1. AcCoH5 (Cmcm): ML-r²SCAN shifted to the HSE06 gap refractive index at 589 nm 2.97
2. Sm2Zr2O5S2 (P422, tetragonal): an ML model of an independent-particle absorption spectrum (r²SCAN, shifted to HSE06's gap) refractive index at 589 nm 2.29
3. P8H20N2NiO6 (P2_1/c, monoclinic): ML-r²SCAN+rVV10 shifted to the HSE06 gap refractive index at 589 nm 1.67
4. PbVO4 (Pm): ML-r²SCAN+U shifted to the HSE06 gap refractive index at 589 nm 2.46
5. C11H15N5O3S (P2_1, monoclinic): ML-r²SCAN+rVV10 shifted to the HSE06 gap refractive index at 589 nm 1.80
6. Nb2Rh2InSb (I-42d): ML-r²SCAN shifted to the HSE06 gap refractive index at 589 nm 6.20
7. Cs2NaHoF6 (R3m): ML-r²SCAN shifted to the HSE06 gap refractive index at 589 nm 1.49
8. sodium rubidium lead chloride (Na2RbPb2Cl7) (I4/mmm, tetragonal): ML-r²SCAN shifted to the HSE06 gap + spin-orbit coupling refractive index at 589 nm 2.03
9. potassium bismuth magnesium telluride (KBiMgTe3) (Cmcm, orthorhombic): ML-r²SCAN shifted to the HSE06 gap + spin-orbit coupling refractive index at 589 nm 3.71
10. Cs2Ca2Si6O15 (Cmc2_1, orthorhombic): ML-r²SCAN shifted to the HSE06 gap refractive index at 589 nm 1.58
11. CaCdSi2P4 (C2, monoclinic): ML-r²SCAN+rVV10 shifted to the HSE06 gap refractive index at 589 nm 3.53
12. tin indium oxide (Sn2In2O5) (C2/m, monoclinic): ML-r²SCAN shifted to the HSE06 gap refractive index at 589 nm 2.58
13. Li4Ca2Np4Zn2CdO19 (P-1): ML-r²SCAN shifted to the HSE06 gap refractive index at 589 nm 2.12
14. Si18H10Br2O2Se2 (P-1, triclinic): ML-r²SCAN+rVV10 shifted to the HSE06 gap refractive index at 589 nm 2.74
15. Rb6Sn6Ge5Pd3Se9 (C2/c, monoclinic): ML-r²SCAN+rVV10 shifted to the HSE06 gap refractive index at 589 nm 3.80
16. Sr3O2(MoO4) (Cmc2_1, orthorhombic): ML-r²SCAN shifted to the HSE06 gap refractive index at 589 nm 1.93
17. nickel iridium iron oxide (NiIrFeO4) (Imma, orthorhombic): ML-r²SCAN+U shifted to the HSE06 gap refractive index at 589 nm 2.67
18. Si(SO3)2 (P2_1/c, monoclinic): ML-r²SCAN+U shifted to the HSE06 gap refractive index at 589 nm 1.71
19. lithium thallium bismuth telluride (Li2TlBi3Te6) (C2/m, monoclinic): ML-r²SCAN shifted to the HSE06 gap + spin-orbit coupling refractive index at 589 nm 4.93
20. Zn10Si3O14F4 (Pnnm, orthorhombic): ML-r²SCAN shifted to the HSE06 gap refractive index at 589 nm 1.74
21. GeMo2O8 (C2/c, monoclinic): ML-r²SCAN shifted to the HSE06 gap refractive index at 589 nm 2.25
22. N22H42Si2 (P-1, triclinic): ML-r²SCAN+rVV10 shifted to the HSE06 gap refractive index at 589 nm 1.62
23. Cs6Te2S (Immm): ML-r²SCAN+rVV10 shifted to the HSE06 gap refractive index at 589 nm 2.02
24. Ni2(TeO3)F2 (Pnma): ML-r²SCAN+U shifted to the HSE06 gap refractive index at 589 nm 1.93
25. K2AcReBiO6 (P2/m, monoclinic): ML-r²SCAN shifted to the HSE06 gap refractive index at 589 nm 2.35
26. Hg2Ti3O8 (R-3m): ML-r²SCAN shifted to the HSE06 gap refractive index at 589 nm 2.45
27. strontium hafnium oxide (Sr2HfO4) (Pnma, orthorhombic): ML-r²SCAN+U shifted to the HSE06 gap refractive index at 589 nm 1.82
28. C6H10N2O2 (P-1): ML-r²SCAN shifted to the HSE06 gap refractive index at 589 nm 1.66
29. C10H5IF2N2OS (P-1): ML-r²SCAN+rVV10 shifted to the HSE06 gap refractive index at 589 nm 1.98
30. copper zirconium hafnium oxide (Cu2ZrHfO6) (Fm-3m, cubic): ML-r²SCAN shifted to the HSE06 gap refractive index at 589 nm 2.24
31. Ca2BiNbO6 (Cmc21): ML-r²SCAN shifted to the HSE06 gap + spin-orbit coupling refractive index at 589 nm 2.04
32. PV3O8 (Cm, monoclinic): ML-r²SCAN+U shifted to the HSE06 gap refractive index at 589 nm 2.39